Approximate values: calculated results with some random noise added.

Method: approximate r2SCAN; property: E_rel of the interface interstitial vs. the main interface site; structure: Cl as an interstitial at the interface of Si0.5Ge0.5 on Si(110) (1.19×10¹⁴ per cm²) (remark: the alloy is an ordered stand-in); value: about 0.0 eV.
Question: For interfacial Fe occupying Ga or In lattice sites in the In0.5Ga0.5P/GaAs(001) heterostructure (incorporated dose: 1.56x10^14 at/cm2), what is the relative energy E_rel at the gallium site in the 1st atomic plane of In0.5Ga0.5P (main interface site taken as zero) in approximate r2SCAN? Answer: 0.01 eV.
Property: relative energy E_rel on an interior Ge lattice site (main interface site taken as zero); system: magnesium replacing germanium or silicon at the interface between the Ge layer and the Si0.25Ge0.75(001) substrate (incorporated dose: 1.59x10^14 at/cm2) (remark: the alloy is an ordered stand-in); approximate HSE06 value: -0.04 eV.
In this work, the relative energy (Si site in the 2nd Si atomic layer vs. main interface site) for N incorporated on Ge or Si sites at the boundary between the Ge layer and the underlying Si(110) (incorporated dose: 1.59x10^14 at/cm2) (remark: another sort of site lies lower) at the approximate HSE06 level is about 0.09 eV.
For the relative energy of an interstitial in bulk silicon (main interface site as zero) of interstitial F at the Ge/Si(110) interface (incorporated dose: 1.59x10^14 at/cm2), approximate r2SCAN yields -0.06 eV.
